Estimated by a model fitted to DFT

tetragonal BiOI(001) with a hexagonal LaSeF(10$\bar{1}$0) overlayer by ML-predicted r2SCAN+rVV10 -> work of separation 0.2 J/m2
fcc Ag(111) with a cubic HoTl(110) overlayer by ML-predicted r2SCAN+rVV10 -> work of separation 2 J/m2
fluorite-type NiSi$_2$(110) with an orthorhombic Ni$_2$Ge(100) overlayer by ML-predicted r2SCAN+rVV10 -> work of separation 2.4 J/m2
cubic SrZrO$_3$(100) with a tetragonal V$_3$B$_2$(201) overlayer by ML-predicted r2SCAN+rVV10 (remark: this method failed a lab check: work of separation) -> work of separation 2.1 J/m2
hexagonal Ti$_2$AlC(0001) with a cubic YZn(111) overlayer by ML-predicted r2SCAN+rVV10 -> work of separation 3.2 J/m2
cubic NiMnSb(111) with a fcc Cu(100) overlayer by ML-predicted r2SCAN+rVV10 -> work of separation 2.8 J/m2
cubic Rb$_2$S(110) with a cubic BaF$_2$(110) overlayer by ML-predicted r2SCAN+rVV10 -> work of separation 0.4 J/m2
bcc W(110) with a hexagonal ScTe(10$\bar{1}$0) overlayer by ML-predicted r2SCAN+rVV10 -> work of separation 1.5 J/m2
trigonal ZrTe$_2$(0001) with a cubic LuRh$_2$(111) overlayer by ML-predicted r2SCAN+rVV10 -> work of separation 1.7 J/m2
cubic NaBr(110) with a rhombohedral Sr$_2$NI(10$\bar{1}$4) overlayer by ML-predicted r2SCAN+rVV10 -> work of separation 0.5 J/m2
rock-salt CdO(100) with a cubic BeS(100) overlayer by ML-predicted r2SCAN+rVV10 -> work of separation 1.9 J/m2
Fm-3m ScS(100) on Pm-3m LuMg(100) by ML-predicted r2SCAN+rVV10 -> work of separation 2.2 J/m2